ZnMo3P4O19 (P-1, No. 2) by ML-r²SCAN+U → hole mass 10 m_e
Cs3AsS3 (P213, No. 198) by ML-r²SCAN+rVV10 → hole mass 17 m_e
K4Cu2O3 (C2/c, No. 15) by ML-r²SCAN+U → hole mass 14 m_e
Li2NiMn2AlO8 (P-6m2) by ML-r2SCAN → hole mass 3 m_e
Cs4(SH)2Se (I4/mmm) by ML-r²SCAN+rVV10 → hole mass 2.9 m_e
Cs2CoCl4 (Pnma, No. 62) by ML-r²SCAN+rVV10 → hole mass 15 m_e
Tl3CoCl5 (I4/mcm) by ML-r²SCAN+U+rVV10 → hole mass 1.6 m_e
PbBiO3 (R3, No. 146) by ML-r2SCAN → hole mass 2.5 m_e
AlPSeS3 (P1, No. 1) by ML-r2SCAN → hole mass 1.2 m_e
K10Li5Lu5I12Cl18 (Cm) by ML-r²SCAN+rVV10 → hole mass 3 m_e
HfAl4In4F18 (Fmm2, No. 42) by ML-r2SCAN → hole mass 2.7 m_e
CaTi2O4 (Cmcm, No. 63) by ML-r²SCAN+U → hole mass 7 m_e
Ag2MnSe2 (Ibam, No. 72) by ML-r²SCAN+rVV10 → hole mass 0.8 m_e
BaNaScTeS2 (Cmcm) by ML-r²SCAN+rVV10 → hole mass 0.5 m_e
KBi3O2(AsO4)2 (P1, No. 1) by ML-r2SCAN → hole mass 4 m_e
NaVCl4 (C2/c, No. 15) by ML-r²SCAN+U+rVV10 → hole mass 6 m_e